Estimated by a model fitted to DFT

We ran estimated r2SCAN+rVV10 on the VIr3(111) (Pm-3m)/Mo5Si3(101) (I4/mcm) interface and found that its work per unit area to separate the interface into two free surfaces is 5.1 J/m^2.
We ran estimated r2SCAN+rVV10 on the TaN(100) (Fm-3m)/CaPtO3(010) (Cmcm) interface (remark: this method failed a lab check: work of separation) and found that its work per unit area to separate the interface into two free surfaces is 2.1 J/m^2.
We ran estimated r2SCAN+rVV10 on the Ti2GaC(0001) (P63/mmc)/Nb2Se9(010) (P-1) interface (remark: this method failed a lab check: work of separation) and found that its work per unit area to separate the interface into two free surfaces is 3.8 J/m^2.
We ran estimated r2SCAN+rVV10 on Pm-3m Ti3AlN(110) on F-43m BeTe(110) (remark: this method failed a lab check: work of separation) and found that its work per unit area to separate the interface into two free surfaces is 2.1 J/m^2.
We ran estimated r2SCAN+rVV10 on NiSi2(110) (fluorite type) with a CoAl(110) overlayer (remark: this method has passed no lab check, and failed one on pairs that react) and found that its reversible work per unit area to separate the interface into two free surfaces is 3.6 J/m^2.
We ran estimated r2SCAN+rVV10 on Fm-3m Al(111) on I4/mmm CaO2(001) (remark: this method failed a lab check: work of separation) and found that its work per unit area to separate the interface into two free surfaces is 8 J/m^2.
We ran estimated r2SCAN+rVV10 on the NaLuS2(0001) (R-3m)/In6S7(101) (P21/m) interface and found that its work per unit area to separate the interface into two free surfaces is 0.6 J/m^2.
When the CoSn(10-10) (P6/mmm)/Cu(110) (Fm-3m) interface is calculated with estimated r2SCAN+rVV10, the work per unit area to separate the interface into two free surfaces is 2.6 J/m^2.
We ran estimated r2SCAN+rVV10 on the MgPd(110) (Pm-3m)/NdGaO3(100) (Pnma) interface (remark: this method failed a lab check: work of separation) and found that its work per unit area to separate the interface into two free surfaces is 1.8 J/m^2.
We ran estimated r2SCAN+rVV10 on the CuSe2(101) (Pnnm)/ThP(100) (Fm-3m) interface and found that its work per unit area to separate the interface into two free surfaces is 1.8 J/m^2.
We ran estimated r2SCAN+rVV10 on Pm-3m FeNi3(100) on I4/m Nb21S8(100) and found that its work per unit area to separate the interface into two free surfaces is 4.1 J/m^2.
We ran estimated r2SCAN+rVV10 on the Ca(100) (Fm-3m)/Rb2O(110) (Fm-3m) interface (remark: this method failed a lab check: work of separation) and found that its work per unit area to separate the interface into two free surfaces is 0.9 J/m^2.
When the BeSe(110) (F-43m)/RhF3(01-12) (R-3c) interface is calculated with estimated r2SCAN+rVV10, the work per unit area to separate the interface into two free surfaces is 1.7 J/m^2.
When the YGe3(010) (Cmcm)/NdSe2(100) (P21/c) interface is calculated with estimated r2SCAN+rVV10 (remark: this method failed a lab check: work of separation), the work per unit area to separate the interface into two free surfaces is 1.4 J/m^2.
We ran estimated r2SCAN+rVV10 on the SrTl(100) (Pm-3m)/NiAl(110) (Pm-3m) interface and found that its work per unit area to separate the interface into two free surfaces is 1.9 J/m^2.
When the TiGa3(001) (I4/mmm)/Nb2AlC(0001) (P63/mmc) interface is calculated with estimated r2SCAN+rVV10, the work per unit area to separate the interface into two free surfaces is 4.5 J/m^2.
We ran estimated r2SCAN+rVV10 on the CuAl(10-1) (C2/m)/TlAgTe(101) (Pnma) interface (remark: this method failed a lab check: work of separation) and found that its work per unit area to separate the interface into two free surfaces is 1.2 J/m^2.
When the Co2Si(100) (Pnma)/CdCN2(01-12) (R-3m) interface is calculated with estimated r2SCAN+rVV10 (remark: this method failed a lab check: work of separation), the work per unit area to separate the interface into two free surfaces is 1.9 J/m^2.
We ran estimated r2SCAN+rVV10 on R-3m LiPb(10-11) on Cmcm ZrSi(001) and found that its work per unit area to separate the interface into two free surfaces is 1.7 J/m^2.
When the Zr5Al3C(10-10) (P63/mcm)/AlAs(110) (F-43m) interface is calculated with estimated r2SCAN+rVV10 (remark: this method failed a lab check: work of separation), the work per unit area to separate the interface into two free surfaces is 1.9 J/m^2.
We ran estimated r2SCAN+rVV10 on GeO2(100) (rutile structure) with a Ca(001) overlayer (remark: this method failed a lab check: a work of adhesion's change between two substrates) and found that its reversible work per unit area to separate the interface into two free surfaces is 2.4 J/m^2.
When Fm-3m YB12(110) on Pm-3n W(100) is calculated with estimated r2SCAN+rVV10, the work per unit area to separate the interface into two free surfaces is 5.2 J/m^2.
We ran estimated r2SCAN+rVV10 on the TbTe(100) (Fm-3m)/Co(100) (Fm-3m) interface and found that its work per unit area to separate the interface into two free surfaces is 2.1 J/m^2.
When WSi2(101) (molybdenum disilicide type) with an Os(0001) overlayer is calculated with estimated r2SCAN+rVV10 (remark: this method has passed no lab check, and failed one on pairs that react), the reversible work per unit area to separate the interface into two free surfaces is 4.7 J/m^2.
We ran estimated r2SCAN+rVV10 on the V5Si3(100) (I4/mcm)/PtIn2(110) (Fm-3m) interface and found that its work per unit area to separate the interface into two free surfaces is 3 J/m^2.
We ran estimated r2SCAN+rVV10 on the AgAlSe2(101) (I-42d)/Ba2ZnSb2(110) (Ibam) interface and found that its work per unit area to separate the interface into two free surfaces is 0.7 J/m^2.
We ran estimated r2SCAN+rVV10 on the CuGaSe2(110) (I-42d)/Na3AgO2(011) (Ibam) interface and found that its work per unit area to separate the interface into two free surfaces is 0.8 J/m^2.
We ran estimated r2SCAN+rVV10 on Pnnm RuSb2(010) on R-3m CdCl2(0001) and found that its work per unit area to separate the interface into two free surfaces is 0.3 J/m^2.
We ran estimated r2SCAN+rVV10 on the W(111) (Im-3m)/RbYS2(10-11) (R-3m) interface (remark: this method failed a lab check: work of separation) and found that its work per unit area to separate the interface into two free surfaces is 1 J/m^2.
We ran estimated r2SCAN+rVV10 on WSi2(101) (molybdenum disilicide type) with a Rh(001) overlayer (remark: this method has passed no lab check, and failed one on pairs that react) and found that its reversible work per unit area to separate the interface into two free surfaces is 5 J/m^2.
We ran estimated r2SCAN+rVV10 on I4/mmm TiAl3(101) on Pmn21 Cu2CdSiS4(010) (remark: this method failed a lab check: work of separation) and found that its work per unit area to separate the interface into two free surfaces is 1.7 J/m^2.
When the PdCoO2(0001) (R-3m)/ScAlO3(100) (Pnma) interface is calculated with estimated r2SCAN+rVV10 (remark: this method failed a lab check: work of separation), the work per unit area to separate the interface into two free surfaces is 2.4 J/m^2.